Estimates from a network trained on simulations for materials that may not exist (not simulated directly).

ML-r2SCAN+rVV10 run on amorphous Te-Al-Nb (10 at.% Al and 9 at.% Nb, balance Te) (remark: a learned potential made the glass) finished: mass density ρm = 5.38 g/cc
ML-DFT-HSE06 run on CH7N7O4 (Pc) finished: optical dielectric constant = 2.60
ML-DFT-HSE06 run on Sc2Si2O7 (Fd-3m), Ce on Sc's site (remark: further charges may be stable) finished: (+1/0) level relative to the valence band maximum = 2.93 eV
an ML model of a dielectric-dependent hybrid + SOC run on KTa0.75Nb0.25O3/BiAl0.25Sc0.75O3 on GdScO3(001) (remark: this method failed a lab check) finished: conduction band lineup (second layer measured from the first layer) = 0.80 eV